Estimated by a model fitted to DFT

{"compound": "α-quartz SiO2", "system": "nearest-neighbour pair of the N_O substitutional defect and a single Cu interstitial", "method": "ML-predicted HSE06", "remark": "shallow levels aren't counted", "0/-2 charge-state transition energy above the VBM [eV]": 6.98}
{"compound": "rutile TiO2", "system": "complex of a N atom occupying an O site and a N_i interstitial", "method": "ML-HSE06", "remark": "shallow levels aren't counted", "thermodynamic charge transition level (0/-2) from the valence band [eV]": 2.28}
{"compound": "rutile SnO2", "space_group": "P42/mnm", "system": "Ca on Sn's site next to interstitial Na", "method": "ML-HSE06", "remark": "shallow levels aren't counted", "energy of the +1/0 transition above the valence band top [eV]": 0.56}
{"compound": "alpha-Al2O3", "system": "Ca replacing an Al atom paired with Fe at an Al site", "method": "ML-predicted HSE06", "remark": "shallow levels aren't counted", "thermodynamic -2/-3 level above the valence band [eV]": 7.89}
{"compound": "germanium", "system": "C_i interstitial paired with a Ni_i interstitial", "method": "surrogate HSE06", "remark": "shallow levels aren't counted", "ε(0/-1) − E_V [eV]": 0.65}
{"compound": "wurtzite BeO", "space_group": "P63mc", "system": "substitutional Ni on the Be site next to the F-on-O substitution", "method": "ML-predicted HSE06", "remark": "shallow levels aren't counted", "transition level above valence band (0/-1) [eV]": 6.06}
{"compound": "3C-SiC", "system": "single Be interstitial and the Au-on-Si substitution on neighbouring sites", "method": "ML-HSE06", "remark": "shallow levels aren't counted", "0/-1 charge-state transition energy above the VBM [eV]": 1.97}
{"compound": "monoclinic HfO2", "space_group": "P21/c", "system": "Nb substituting for Hf and F at a site normally held by O side by side", "method": "ML-predicted HSE06", "remark": "shallow levels aren't counted", "E(+2/+1) − E_VBM [eV]": 3.39}
{"compound": "β-Si3N4", "space_group": "P63/m", "system": "one Re atom in place of a host Si atom immediately neighbouring the S_N substitutional defect", "method": "surrogate HSE06", "remark": "shallow levels aren't counted", "ε(0/-1) above the valence band maximum [eV]": 4.38}
{"compound": "rhombohedral LaAlO3", "system": "nearest-neighbor pair of a K atom at an interstitial site and P in place of one O atom", "method": "surrogate HSE06", "remark": "shallow levels aren't counted", "ε(+4/+2) − E_V [eV]": 1.77}
{"compound": "rutile GeO2", "system": "substitutional carbon on the oxygen sublattice paired with an iron interstitial", "method": "ML-HSE06", "remark": "shallow levels aren't counted", "transition level above valence band (+1/0) [eV]": 2.21}
{"compound": "InGaZnO4", "space_group": "P2/m", "system": "missing O atom beside Sc at a Zn site, an ordered alloy", "method": "ML-estimated HSE06", "remark": "shallow levels aren't counted", "transition level above valence band (+3/+1) [eV]": 2.23}